Estimates, from a fitted model

Columns: ML-estimated heat of formation [eV/atom]; ML-estimated hardness [GPa]; ML-estimated polycrystalline Young's modulus [gigapascals]
ZnBr, -0.95 0.51 25.3
LaAl4, -0.39 3.56 106
YNbF8, -3.65 2.85 63
Ba3SrRuO6, -2.60 7.0 115
Mg2Rh, -0.40 3.35 100
Lu6Mg23, -0.05 1.46 56
HfAl0.74Zn2.26, -0.37 4.56 166
Hf2Ho3, -0.10 1.27 73